Machine-learning estimates, not calculations

Crystal  Method  Remark  Result
Cmcm Pd3Te2(010) on Fm-3m CoSi2(110)  surrogate r²SCAN+rVV10  -  work of separation per unit area 2.41 J/m2
Sr3SnO (100) [Pm-3m]/TaB (010) [Cmcm] junction  surrogate r²SCAN+rVV10  -  work of separation per unit area 2.19 J/m2
Ir (111) [Fm-3m]/K2PdCl6 (111) [Fm-3m] junction  surrogate r²SCAN+rVV10  this method failed a lab check: work of separation  work of separation per unit area 1.15 J/m2
Ga (111) [Cmce]/NiO (100) [Fm-3m] junction  surrogate r²SCAN+rVV10  this method failed a lab check: work of separation  work of separation per unit area 0.94 J/m2
P43212 Cu2S(101) on P4/nmm AgLaOS(001)  surrogate r²SCAN+rVV10  -  work of separation per unit area 1.23 J/m2
P63/mmc Ti2AlC(0001) on Fd-3m Pd13Te3(111)  surrogate r²SCAN+rVV10  -  work of separation per unit area 4.35 J/m2
Fe2B (211) [I4/mcm]/NiAs (10-10) [P63/mmc] junction  surrogate r²SCAN+rVV10  -  work of separation per unit area 2.44 J/m2
Ir4Si5 (001) [P21/m]/Co2FeAl (111) [Fm-3m] junction  surrogate r²SCAN+rVV10  -  work of separation per unit area 4.57 J/m2
SnO2 (110) [P42/mnm]/AgI (100) [F-43m] junction  surrogate r²SCAN+rVV10  -  work of separation per unit area 0.85 J/m2
Cr3C2 (001) [Pnma]/TiN (100) [Fm-3m] junction  surrogate r²SCAN+rVV10  -  work of separation per unit area 2.64 J/m2
K (100) [Im-3m]/Li (100) [Im-3m] junction  surrogate r²SCAN+rVV10  -  work of separation per unit area 0.36 J/m2
HfRu (110) [Pm-3m]/RbHoS2 (11-20) [R-3m] junction  surrogate r²SCAN+rVV10  this method failed a lab check: work of separation  work of separation per unit area 1.48 J/m2
Ni2Si (001) [Pnma]/GdTaO4 (001) [P2/c] junction  surrogate r²SCAN+rVV10  this method failed a lab check: work of separation  work of separation per unit area 1.59 J/m2
P63/mmc Er(10-10) on I4/m Ta4N5(100)  surrogate r²SCAN+rVV10  -  work of separation per unit area 3.77 J/m2
Fm-3m NdSb(100) on P4/mmm TiAlN2(001) [rock salt (100)]  surrogate r²SCAN+rVV10  -  work of separation per unit area 1.27 J/m2
ZrOS (100) [P213]/CdS (100) [F-43m] junction  surrogate r²SCAN+rVV10  -  work of separation per unit area 2.06 J/m2
ScAuSn (110) [F-43m]/Ca3AsN (100) [Pnma] junction  surrogate r²SCAN+rVV10  -  work of separation per unit area 1.63 J/m2
MoP (10-10) [P-6m2]/MgO (100) [Fm-3m] junction  surrogate r²SCAN+rVV10  this method failed a lab check: work of separation  work of separation per unit area 0.56 J/m2
Sr (0001) [P63/mmc]/Cr5B3 (112) [I4/mcm] junction  surrogate r²SCAN+rVV10  -  work of separation per unit area 2.5 J/m2
YB4 (001) [P4/mbm]/K3OI (100) [Pm-3m] junction  surrogate r²SCAN+rVV10  this method failed a lab check: work of separation  work of separation per unit area 3.51 J/m2
SrHg (111) [Pm-3m]/AlB2 (0001) [P6/mmm] junction  surrogate r²SCAN+rVV10  -  work of separation per unit area 1.96 J/m2
NiGe (210) (MnP type) covered by CoAl (110)  surrogate r²SCAN+rVV10  this method has passed no lab check, and failed one on pairs that react  interface separation energy 2.79 J/m2
W2C (111) [Pbcn]/Tl2PtCl6 (100) [Fm-3m] junction  surrogate r²SCAN+rVV10  this method failed a lab check: work of separation  work of separation per unit area 1.28 J/m2
SrHg (100) [Pm-3m]/Ti3InN (100) [Pm-3m] junction  surrogate r²SCAN+rVV10  -  work of separation per unit area 1.73 J/m2
Sr-terminated SrHfO3 (010) (orthorhombic perovskite type) covered by Zr (0001)  surrogate r²SCAN+rVV10  this method failed a lab check: a work of adhesion's change between two substrates  interface separation energy 1.62 J/m2
NbP (103) [I41md]/RbDyO2 (10-14) [R-3m] junction  surrogate r²SCAN+rVV10  this method failed a lab check: work of separation  work of separation per unit area 1.01 J/m2
Zn2PN3 (100) [Cmc21]/Bi2MgO6 (101) [P42/mnm] junction  surrogate r²SCAN+rVV10  -  work of separation per unit area 2.22 J/m2
Nb2C (01−11) (anti-CdI2 type) covered by Cd (0001)  surrogate r²SCAN+rVV10  this method has passed no lab check, and failed one on pairs that react  interface separation energy 2.08 J/m2
CoSn2 (101) [I4/mcm]/NdGa2 (10-12) [P6/mmm] junction  surrogate r²SCAN+rVV10  -  work of separation per unit area 2.01 J/m2
FeAs2 (010) [Pnnm]/ScAl3N4 (010) [Cm] [wurtzite (11-20)] junction  surrogate r²SCAN+rVV10  -  work of separation per unit area 1.18 J/m2
P63/mcm Hf5Si3(0001) on R-3m As(0001)  surrogate r²SCAN+rVV10  -  work of separation per unit area 2.88 J/m2
Nb3Sn (100) [Pm-3n]/Ir (100) [Fm-3m] junction  surrogate r²SCAN+rVV10  -  work of separation per unit area 5.76 J/m2